Machine-learning estimates, not calculations

{"formula": "ferroelectric orthorhombic HfO2", "case": "Hf monovacancy adjacent to the Cu interstitial", "xc": "ML-estimated HSE06", "fixed-charge binding energy for v_Hf(-1) + Cu_i(+2) → v_Hf–Cu_i(+1) [eV]": 2.66}
{"formula": "alpha-quartz SiO2", "sg": "P3221", "case": "1NN complex of a single Si vacancy with the K_i defect", "xc": "ML-estimated HSE06", "fixed-charge binding energy (q = +1) [eV]": 1.13}
{"formula": "HfZrO4", "sg": "Pc", "case": "Br_O substitutional defect with Be at a site normally held by Hf as its nearest neighbour, an ordered alloy", "xc": "ML-estimated HSE06", "E_B (neutral) [eV]": 5.97}
{"formula": "wurtzite ZnO", "case": "Nb_Zn-Ti_Zn complex", "xc": "ML-HSE06", "binding energy (positive if they attract) (Fermi level at mid-gap) [eV]": -1.82}
{"formula": "bixbyite In2O3", "sg": "Ia-3", "case": "Ga on In's site next to interstitial K", "xc": "ML-predicted HSE06", "binding energy for Ga_In(0) + K_i(+1) → Ga_In–K_i(+1) [eV]": 0.26}
{"formula": "zinc-blende CdTe", "case": "Zn_Cd substitution beside substitutional Cl on the Te sublattice", "xc": "estimated HSE06", "binding energy when E_F lies at mid-gap [eV]": 0.06}
{"formula": "bulk 2H-MoS2", "case": "1NN complex of the P-on-S substitution with Cu at a site normally held by Mo", "xc": "surrogate HSE06", "binding energy (positive if they attract) (Cu_Mo(0) + P_S(-1) + h⁺ → Cu_Mo–P_S(0)) [eV]": 1.04}
{"formula": "α-Al2O3", "sg": "R-3c", "case": "Re_Al substitutional defect and Be substituting for Al side by side", "xc": "ML-HSE06", "binding energy (positive if they attract) (between neutral defects) [eV]": 4.24}